# Output of a DFT surrogate (not calculations)

[ML-r2SCAN+rVV10] I4/mmm Y2BiO2(101) on I41/a BaAu2O4(112) (remark: this method failed a lab check): ideal work of separation = 3.02 J m⁻²